The numbers that follow are not calculations or measurements: all are machine-learned estimates of what the specified method would give. Some random noise has been added.

Next is Se on the Ge sublattice at the buried interface of ZrGe-covered Ge(001) (remark: an idealized interface), where surrogate r2SCAN puts the minimum segregation energy (interface minus semiconductor interior, at the most favourable site) at -2.6 eV.
The surrogate HSE06 result for the pair binding energy (neutral charge states, negative if unbound) of a pair of adjacent defects in zircon, ZrSiO4 comprising the Pt-on-Zr substitution and an extra S atom between lattice sites is 3.1 eV.
Evaluating the solute segregation energy (energy with the dopant at its preferred interface site less that with it in the semiconductor) for the La/Si(001) interface with an interstitial Ag atom (remark: an idealized interface) with surrogate r2SCAN gives -2.2 eV.
For reference, the surrogate r2SCAN separation energy per unit area (after relaxation, impurity kept on the side that minimizes the energy) for W(110) deposited over 0.82 ML of Cl on Y2SiO5(-111) (X2 oxyorthosilicate structure) (remark: not checked against measurements) is about 0.52 J/m2.
The surrogate r2SCAN segregation energy (energy change on moving the dopant from inside the semiconductor to its most stable interface site) for a single Ag interstitial at the interface of Mo on Ge(001) (remark: an idealized interface) is -2.5 eV.
Q: What is the surrogate HSE06 complex binding energy (sum of the two neutral formation energies minus that of the neutral pair) for the nearest-neighbour configuration of the S-on-O substitution and interstitial Al in polar orthorhombic HfO2? A: 0.2 eV.
Surrogate r2SCAN interface segregation energy for the C49-TiSi2 (C49)/Ge(110) interface with interstitial Cu (remark: an idealized interface): -1.6 eV.
For SiGe, ordered as zinc blende (the real alloy is random) containing Cd on the Ge sublattice and one Ta atom in an interstitial position as nearest neighbours, we find the surrogate HSE06 association energy (energy released on pairing, with all species neutral) to be 1.5 eV.
